Estimates, from a fitted model

Columns: ML-estimated formation enthalpy [eV/atom]; ML-estimated Debye temperature [K]; ML-estimated fusion temperature [K]
La2Fe, 0.02, 150, 877
Er6Zr2Cu4O17, -3.04, 420, 2061
gallium(I) chloride, -0.92, 190, 439
NH4Ga(SO4)2, -1.32, 400, 625
Na2CoS2, -1.01, 280, 1137
cesium ditungstate (No. 14), -2.31, 220, 1117
K0.95Cs0.05HF2, -2.42, 310, 557
Na2CdBr4, -1.53, 160, 738
KH7O4 (No. 14), -1.21, 370, 446
Ni2CuTl (No. 225), 0.05, 240, 1146
FeF5, -1.70, 250, 315
tellurium disulfide, 0.00, 180, 567
Cu1.1Ga1.5S1.9, -0.65, 310, 1191
CuAgBr3, -0.51, 140, 589
Co3Au, 0.07, 320, 1463
MgAu2, -0.43, 190, 1314
Nb5Ta4 (No. 139), -0.04, 250, 2786
Ca5Ir4, -0.32, 230, 1368
Nb2Ge2O7, -2.31, 410, 1298
Ru3S, -0.16, 330, 1535
cobalt tribromide, -0.59, 150, 503
ErSi2, -0.56, 330, 1668
Os4Si5, -0.40, 380, 1960
Co6.93Ni2.07S8, -0.52, 410, 1332